Estimates from a network trained on simulations for real and hypothetical materials (not calculations).

[ML-r2SCAN meta-GGA] ZrTi2N (C2/m), (20-1) surface: surface energy = 2.0 J/m²
[an ML model of a dielectric-dependent hybrid with spin–orbit coupling] PbZrO₃/LaScO₃ heterostructure on a (001) BaSnO₃ substrate (remark: this method failed a lab check): electron barrier from the first layer into the second = 1.8 eV
[ML-r2SCAN with HSE06 band edges] Nb₃Ga/ZnSe (110) contact (remark: this method failed a lab check): electron barrier = 0.8 eV
[ML-r2SCAN meta-GGA] cubic Zr₃TiPt₂N (Fd-3m), (111)-oriented surface: surface energy = 2.2 J/m²
[ML-r2SCAN meta-GGA] NaGaPd8Rh (P4): predicted band gap = 0.0 eV
[ML-r2SCAN meta-GGA] orthorhombic RbNdCdTe₃ (Cmcm): mean lattice thermal conductivity with one isotope of each element at 300 K by the Boltzmann equation in r2SCAN = 0.8 W/(m K)
[ML-r2SCAN+rVV10] monoclinic NaAl₅Te₈ (C2): predicted band gap = 1.7 eV
[ML-r2SCAN+rVV10] monoclinic Sb₄S₄ (P2₁/c), (10-2)-oriented surface: surface energy = 0.2 J/m²
[ML-r2SCAN+rVV10 with HSE06 band edges] Al (001) on SiO₂ (111) (α-cristobalite type): electron barrier = 4.2 eV
[ML-r2SCAN meta-GGA] a-Si₀.₅₈Ta₀.₄₂O₁.₃₇N₀.₅₆ (remark: a learned potential made the glass): predicted gap with tail states = 2.5 eV
[ML-r2SCAN with HSE06's shift] a-Al₀.₃₉Si₀.₃₉Ca₀.₂₂O₁.₀₀₁N₀.₃₈₉ (remark: a learned potential made the glass; this method failed a lab check): predicted Tauc gap = 5.2 eV
[ML-r2SCAN meta-GGA] amorphous Si71Sc25Al4 oxynitride with 21% N (remark: a learned potential made the glass): predicted gap with tail states = 3.4 eV
[ML-r2SCAN meta-GGA] rhombohedral H₃Ta₃TeO₁₂ (R3): static permittivity = 39
[ML-r2SCAN meta-GGA] monoclinic Hf₃Ni₇Ge₄ (C2/m): plasma frequency = 2.5 eV
[ML-r2SCAN meta-GGA] largely disordered Zr₃Si/amorphous HfO₂ gate stack, with 7 interfacial O atoms per nm² (remark: a learned potential made the glass; this method failed a lab check): effective work function = 3.6 eV
[ML-r2SCAN meta-GGA] tetragonal Ba₂Au₇Sb (P-4m2), (110)-oriented surface: work function = 3.8 eV
[an ML model of a dielectric-dependent hybrid with spin–orbit coupling] β-Al1.25Ga0.75O3/β-Al1.5Ga0.5O3 on β-Al0.75Ga1.25O3(−201) (remark: this method failed a lab check): hole barrier from the first layer into the second = 0.1 eV
[ML-r2SCAN with HSE06 band edges] rhombohedral MgSiN₂ (R-3m), Cr at the Mg position (CrMg) (remark: further charges may be stable): transition level above valence band (+1/0) = 2.3 eV
[ML-r2SCAN meta-GGA] rhombohedral Ag₂₃S₈Br₈Cl (R3) (remark: without LO-TO splitting): top optical phonon = 310 cm⁻¹
[ML-GW (G₀W₀@r2SCAN)] orthorhombic ordered Rb₀.₅Na₂.₅P (Immm): predicted band gap = 1.1 eV
[an ML model of a dielectric-dependent hybrid with spin–orbit coupling] β-(In₀.₁₂₅Ga₀.₈₇₅)₂O₃/β-Al₀.₂₅In₀.₂₅Ga₁.₅O₃ heterostructure on a (−201) β-Al₁.₂₅In₀.₅Ga₀.₂₅O₃ substrate (remark: this method failed a lab check): electron barrier from the first layer into the second = 0.1 eV
[ML-r2SCAN meta-GGA] Ti7GeO16 (P4/mmm), temperature: 300: mean lattice thermal conductivity with one isotope of each element at 300 K by the Boltzmann equation in r2SCAN = 5 W/(m K)
[ML-r2SCAN meta-GGA] Y3AgSnSe7 (P63), Y and Ag on each other's sites, charge: 0: energy to exchange two nearby atoms = 2.1 eV
[an ML model of a learned potential] a-Si₀.₆₁Ti₀.₃₉O₁.₈₂₅N₀.₁₁₇: density = 2.8 g/cm³